Estimates for ideal, clean interfaces

{"compound": "CsHgF3 (110)/TiPtSn (110) junction", "method": "estimated r2SCAN+rVV10", "ideal work of separation (W_sep) [J/m²]": 2.48}
{"compound": "NdSe (100)/ZnAl2O4 (100) junction", "method": "estimated r2SCAN+rVV10", "remark": "this method failed a lab check: work of separation", "ideal work of separation (W_sep) [J/m²]": 2.51}